These calculated values have been blurred a little, so none is exact

With approximate HSE06, we obtain for the 1NN complex of Li at a site normally held by Ga with As substituting for N in wurtzite GaN (remark: As_N–Li_Ga(+2) can rearrange into a lower defect; As_N–Li_Ga(+2) has rearranged away from the named sites; As_N–Li_Ga can rearrange into a lower defect) an association energy for As_N(+1) + Li_Ga(+1) → As_N–Li_Ga(+2) of 3.73 eV.
Calculations on a nearest-neighbor pair of an O vacancy and a vacancy on the O site in m-ZrO2 with approximate HSE06 yield a binding energy associated with v_O(+1) + v_O(+2) → v_O–v_O(+3) of -0.11 eV.
With approximate HSE06, we obtain for the Li_Zn-V_Zn pair in zinc-blende ZnSe (F-43m) (remark: Li_Zn–v_Zn can rearrange into a lower defect) an equilibrium binding energy at the conduction band's bottom of -0.89 eV.
With approximate HSE06, we obtain for the Zn_Ga-Zn_Ga complex in zinc-blende GaSb a binding energy, neutral complex from neutral partners of -0.76 eV.
With approximate HSE06, we obtain for a single S atom replacing O as a nearest neighbour of a single S atom replacing O in wurtzite ZnO (remark: the host may rearrange around S_O(+2)) a charge-conserving binding energy for S_O(0) + S_O(+2) → S_O–S_O(+2) of 1.22 eV.
With approximate HSE06, we obtain for a nearest-neighbor pair of a S_O substitution and carbon substituting for oxygen in α-quartz SiO2 a binding energy at E_F = mid-gap of 0.77 eV.
With approximate HSE06, we obtain for the Fe-on-Ga substitution as a nearest neighbour of substitutional S on the O site in β-Ga2O3 (C2/m) a defect-pair binding energy for Fe_Ga(-1) + S_O(0) → Fe_Ga–S_O(-1) of 0.68 eV.
With approximate HSE06, we obtain for a single F atom replacing O as a nearest neighbour of the La monovacancy in rhombohedral LaAlO3 a stabilization energy of the pair in F_O(+1) + v_La(-1) → F_O–v_La(0) of 0.28 eV.
With approximate HSE06, we obtain for a complex of substitutional Zn on the Al sublattice and a V_Al vacancy in wurtzite AlN (P63mc) (remark: Zn_Al–v_Al(+1) can rearrange into a lower defect; Zn_Al–v_Al can rearrange into a lower defect; v_Al can rearrange into a lower defect) a binding energy evaluated at the valence band's top of 0.36 eV.
Calculations on a copper atom at an interstitial site beside yttrium in place of one hafnium atom in monoclinic HfO2 with approximate HSE06 yield a binding energy of the -2 complex of 0.17 eV.
With approximate HSE06, we obtain for a complex of Al replacing an In atom and Zn substituting for In in bixbyite In2O3 a E_B (neutral) of 0.05 eV.
Calculations on N on the O site beside a F_O substitution in α-SnO with approximate HSE06 yield a binding energy (positive if they attract) (Fermi level at the valence band's top) of 0.22 eV.
With approximate HSE06, we obtain for a nearest-neighbor pair of a Ta atom occupying a W site and O substituting for Se in 2H-WSe2 (P63/mmc) a charge-neutral pair binding energy of 0.61 eV.
Calculations on Ga at a site normally held by Zn as a nearest neighbour of substitutional N on the O site in crystalline InGaZnO4, with Ga and Zn ordered in rows with approximate HSE06 yield a neutral binding energy of 1.76 eV.
With approximate HSE06, we obtain for a substitutional Au atom next to a vanadium interstitial in Si a pairing energy ((Au_Si-vanadium_i)^{•} formed from Au_Si^{×} + vanadium_i^{•}, > 0 is attractive) of 1.48 eV.
With approximate HSE06, we obtain for one N atom in place of a host O atom adjacent to N occupying one O site in Si2N2O (Cmc21) a binding energy (positive if they attract) (N_O(0) + N_O(0) → N_O–N_O(0)) of 0.76 eV.